Crystal & Space group & System & Method & Remark & Result \\
\hline
Ce7GdAs8Se8 & Pnma & - & ML-r2SCAN+rVV10 & - & elastic shear modulus 41.3 GPa \\
CoSc5S4 & Immm & - & ML-r2SCAN & - & elastic shear modulus 62 GPa \\
TiMnV2Pd2Ru2 & Fm-3m & - & ML-r2SCAN, from the Fermi surface & - & average plasma frequency ω_p 3.32 eV \\
HfHg (201) & P4/mmm & - & ML-r2SCAN & - & electron work function 4.06 eV \\
SrSnI3Br & P-1 & - & ML-HSE06 & - & predicted band-gap energy 2.98 eV \\
TlNa3(SeO3)2 & P-3 & - & ML-r2SCAN & - & hole effective mass 2.48 m_0 \\
InGaAs (In fraction 0.75)/ZnMgTe (Zn fraction 0.3125) heterostructure, pseudomorphic on ZnTe(110) & - & - & ML-HSE06 + SOC & this method failed a lab check & E_c(second layer) - E_c(first layer) 1.72 eV \\
P-6m2 MoP(10-10)/P63/mmc Na3As(10-10), fit 3 & - & - & ML-r2SCAN+rVV10 with HSE06 band edges & this method failed a lab check & Schottky barrier Φ_n 0.11 eV \\
Ti3Al on amorphous ZrO2 with 2 O/nm² between them & - & - & ML-r2SCAN & a learned potential made the glass; this method failed a lab check & effective work function (EWF) 3.68 eV \\
Ba2La2NbAs5 (122) & P-1 & - & ML-r2SCAN & - & ionisation energy 3.66 eV \\
Zr3InAg2 & P6/mmm & - & ML-r2SCAN+rVV10 & - & formation energy from the elements -0.13 eV/atom \\
P4/nmm NdOBr(001)/F-43m BeS(100) junction & - & - & ML-r2SCAN+rVV10 & this method failed a lab check & work of separation 0.35 J/m^2 \\
C16H9ClO4 & P-1 & - & ML-r2SCAN+rVV10 & - & predicted band-gap energy 2.31 eV \\
HgCdTe (Hg fraction 0.4375)/CdSTe (Te fraction 0.9375) heterostructure, pseudomorphic on InAs0.4375Sb0.5625(001) & - & - & ML-HSE06 + SOC & this method failed a lab check & E_v(first layer) - E_v(second layer) 0.27 eV \\
Ru3Mo/a-HfO2 interface & - & - & ML-r2SCAN & a learned potential made the glass & work of separation with slabs frozen at the interface geometry 2.21 J/m^2 \\
Ag2HgGeTe4 (110) & I-4 & - & an ML model of the study of adsorption in HSE06+D4 (starting from r2SCAN's structures) & - & E_ads of CO (HSE06+D4) -0.40 eV \\
Ga2(NH2)F5 (20-1) & C2 & - & ML-r2SCAN & - & ionisation energy 8.86 eV \\
Mo & Im-3m & dilute W solute & ML-r2SCAN & - & solution enthalpy referenced to the pure solute element -0.18 eV \\
VFe2O2F9 & P-1 & temp. 300 K & ML-r2SCAN+U+rVV10 & - & κ_lat without phonon-isotope scattering 2.02 W m-1 K-1 \\
bilayer FeCl2 & - & - & ML-r2SCAN+rVV10 & this method failed a lab check & work of separation 0.207 J/m^2 \\
CaSnO3/NaSbO3 heterostructure, pseudomorphic on SrTiO3(001) & - & - & an ML model of a dielectric-dependent hybrid + SOC & this method failed a lab check & E_c(second layer) - E_c(first layer) -1.99 eV \\
a-SiO2/TmO_x/a-HfO2 (10.9×10¹⁴ Tm atoms/cm² in the interlayer) & - & - & ML-r2SCAN & a learned potential made the glass; this method failed a lab check; the HfO2 is largely crystalline & V_t shift -0.244 V \\
CaNbO3 & R3c & (10-14) surface & ML-r2SCAN & - & surface energy γ 1.30 J/m^2 \\
ScSbSe3 & P21/m & Sc diffusion via vacancies, ion charge: 1, path: the easiest & ML-HSE06 on a learned potential's paths & - & diffusion barrier 1.34 eV \\